## monoclinic Re1 Rh5 (001) (P2/m, #10)
ML-r2SCAN results
WF: 4.96 eV

## Co(0001) coating on CaWO4(001)
ML-r2SCAN+rVV10 with HSE06 band edges results
n-type Schottky barrier: 1.36 eV

## amorphous 79HfO2–15SiO2–6TiO2 (mol%)
ML-r2SCAN+rVV10 results
remark: a learned potential made the glass
formation energy relative to the pure elements: -3.58 eV per atom

## SnHf gate electrode on a-HfO2
ML-r2SCAN results
remark: a learned potential made the glass
unrelaxed work of separation: 1.80 J/m2

## cubic Ba3 N8 P3 Ti1 (F-43m, #216)
ML-HSE06 results
estimated energy gap: 0.88 eV

## tetragonal Ag5 Cr4 Cu1 (P4/mmm, #123)
ML-r2SCAN results
estimated energy gap: 0.00 eV

## TaNi3(100) [Pmmn] on a HfO2(111) [P21/c] substrate
ML-r2SCAN+rVV10 with HSE06 band edges results
remark: this method failed a lab check
n-type Schottky barrier: 1.71 eV

## orthorhombic Al4 Ba1 O7 (100) (Pnma, #62), from the bulk band edges
ML-HSE06 results
valence band maximum below the vacuum level: 7.05 eV

## trigonal AuMn(SCN)3·3H2O (P-3, #147)
ML-r2SCAN+rVV10 results
remark: without LO-TO splitting
maximum zone-center phonon frequency (no LO-TO splitting): 3743 cm⁻¹

## β-Al0.5In0.5GaO3/β-Al1.25In0.5Ga0.25O3 interface, coherently strained to (−201)-oriented β-Al1.5Ga0.5O3
an ML model of a dielectric-dependent hybrid+SOC results
remark: this method failed a lab check
CBM of β-Al1.25In0.5Ga0.25O3 relative to β-Al0.5In0.5GaO3: 0.55 eV

## Be(0001) coating on YF3(010)
ML-r2SCAN+rVV10 results
remark: this method failed a lab check
reversible work per unit area to separate the interface into two free surfaces: 0.26 J/m2

## amorphous SiO2/HfO2 with an oxide layer of 50% Ga and 50% Sn, at 3.6×10¹⁴ cations/cm²
ML-r2SCAN results
remark: a learned potential made the glass; this method failed a lab check; the HfO2 is largely crystalline
Vt shift: 0.045 V